{"formula": "triclinic Cd2As2O7", "sg": "P-1", "case": "(001) surface, from the bulk band edges", "xc": "ML-DFT-r2SCAN", "valence band maximum below the vacuum level [eV]": 7.97}
{"formula": "tetragonal CdGeAs2", "sg": "I-42d", "case": "Ge–Cd antisite pair, charge: 0", "xc": "ML-DFT-r2SCAN", "energy cost of swapping two nearby atoms [eV]": 1.17}
{"formula": "In0.1875Al0.125Ga0.6875As/Ge on a (110) Ge substrate", "xc": "ML-HSE06 + SOC", "remark": "this method failed a lab check", "conduction-band edge of Ge above that of In0.1875Al0.125Ga0.6875As [eV]": 0.01}
{"formula": "rhombohedral La2ZnNiO6", "sg": "R-3", "xc": "ML-r2SCAN+U", "εs": 27.2}
{"formula": "Ru (0001)/ZnTe (100) interface, fit 2", "xc": "ML-r2SCAN+rVV10 with HSE06 band edges", "remark": "this method failed a lab check", "n-type barrier height [eV]": 1.55}
{"formula": "N dissolved in Mo at 400 K", "xc": "ML-DFT-r2SCAN", "segregation free energy at grain boundaries (ΔF_seg) [eV]": -2.23}
{"formula": "monoclinic Ga10H18N2NiO8", "sg": "P21/c", "xc": "ML-r2SCAN+rVV10", "me* [m0]": 1.42}
{"formula": "tetragonal Y2IrNiSi2", "sg": "P-4m2", "xc": "ML-DFT-r2SCAN", "modulus of rigidity [GPa]": 67}
{"formula": "orthorhombic NaSi3As3", "sg": "Cmc21", "case": "(100) surface, from the bulk band edges", "xc": "ML-DFT-r2SCAN", "valence band maximum below the vacuum level [eV]": 4.61}
{"formula": "orthorhombic CrCuB", "sg": "Pnma", "case": "Cu–Cr antisite pair, charge: 0", "xc": "ML-DFT-r2SCAN", "energy cost of swapping two nearby atoms [eV]": 1.51}
{"formula": "hexagonal CaPt", "sg": "P63/mmc", "xc": "ML-PBEsol + SOC", "ρ(300 K) [μΩ·cm]": 15.3}
{"formula": "Pt3Te4/SiGe (110) Schottky contact", "xc": "ML-DFT-r2SCAN", "interface energy per unit area [J/m²]": 0.19}
{"formula": "Ni4SnGe", "sg": "Pmn21", "case": "(110) surface", "xc": "ML-DFT-r2SCAN", "surface energy γ [J/m²]": 1.33}
{"formula": "monoclinic Sn9Nb6OSe2", "sg": "Cm", "xc": "ML-DFT-r2SCAN", "modulus of rigidity [GPa]": 56}
{"formula": "triclinic Ho2Ni3Ge4Sb", "sg": "P1", "xc": "ML-DFT-r2SCAN", "modulus of rigidity [GPa]": 42.5}
{"formula": "triclinic K4La5Nb2Te6O32", "sg": "P-1", "case": "(011) surface", "xc": "ML-DFT-r2SCAN", "valence band maximum below the vacuum level [eV]": 5.28}